Source of all values: a machine-learned model estimating the named method's output, not calculations or measurements. Some random noise has been added.

With the estimated HSE06 functional, the neutral-state binding energy for the nearest-neighbour pair of the Ru_i defect and F on the S sublattice in WS2 (P63/mmc) works out to 0.5 eV.
The predicted pairing energy (isolated neutral defects minus neutral pair, positive if bound) for the 1NN complex of a single C interstitial with interstitial O in TiO2 (P42/mnm), using estimated HSE06, is 2.01 eV.
Density functional theory with estimated HSE06 puts the pairing energy (isolated neutral defects minus neutral pair, positive if bound) for the Na interstitial and one S atom in place of a host C atom in adjacent positions in the 3C-SiC lattice at 0.4 eV.
System: an extra O atom between lattice sites immediately neighbouring O at an interstitial site in CeO2; functional: estimated HSE06; pair binding strength (energy by which the neutral pair lies below its separate neutral constituents): -0.3 eV.
We report the estimated HSE06 neutral binding energy (referenced to the two isolated neutral defects, positive if pairing is favoured) for an extra vanadium atom between lattice sites in the first coordination shell of one N atom in an interstitial position in InP (F-43m) as 3.15 eV.
Method: estimated HSE06; property: pairwise binding energy; structure: a defect pair in ZnO with H on the O sublattice next to one S atom in an interstitial position (remark: all defects neutral); value: 3.17 eV.
Note that the estimated HSE06 defect-defect binding energy for a pair of adjacent defects in cuprite Cu2O comprising the Sb_O substitutional defect and an extra C atom between lattice sites (remark: all defects neutral) is 0.48 eV.
Property: neutral binding energy (referenced to the two isolated neutral defects, positive if pairing is favoured); system: a single C atom replacing As adjacent to the Cu_i defect in BAs (F-43m); estimated HSE06 value: 1.49 eV.
For the pair binding energy (energy of the isolated neutral defects minus that of the neutral pair) for a defect pair in bulk 2H-MoS2 with Li at an interstitial site next to Ru at an interstitial site, the estimated HSE06 value is 0.58 eV.
The predicted complex binding energy (sum of the two neutral formation energies minus that of the neutral pair) for the first-neighbour pair formed by the O-on-C substitution and interstitial S in 4H-SiC, using estimated HSE06, is 4.5 eV.
With estimated HSE06, the pair binding strength (energy by which the neutral pair lies below its separate neutral constituents) for the first-neighbour pair formed by the Mn_i defect and one Bi atom in place of a host N atom in wurtzite GaN is 1.2 eV.
